formula & symmetry & functional & remark & result \\
\hline
Al$_{0.75}$Ga$_{0.25}$P/GaAs on a (001) GaAs substrate & - & ML-HSE06 + spin-orbit coupling & this method failed a lab check & electron barrier from the first layer into the second 0.2 eV \\
GdSi contact on diamond(110) & - & ML-r2SCAN meta-GGA & - & interface energy 3.8 J/m² \\
tetragonal TmPt$_2$Si$_2$ & I4/mmm & ML-r2SCAN meta-GGA & - & bulk modulus 168 GPa \\
TiRu contact on SiGe(110) & - & ML-r2SCAN with HSE06 band edges & this method failed a lab check & electron barrier 0.6 eV \\
TiCd$_{2}$ON$_{2}$ & No. 164 & ML-HSE06 hybrid DFT & - & predicted band gap 1.2 eV \\
Ga$_{2}$LaAs$_{2}$ & No. 164 & ML-r2SCAN, quasi-harmonic to first order & - & mean linear thermal expansion at 300 K by r2SCAN 12 10⁻⁶/K \\
W$_{2}$Nb$_{3}$NaO$_{14}$ (0001) surface & No. 155 & ML-r2SCAN meta-GGA & - & ionization potential 8.2 eV \\
Pd$_{4}$La$_{3}$Ge$_{2}$ & No. 12 & ML-r2SCAN meta-GGA & - & predicted band gap 0.0 eV \\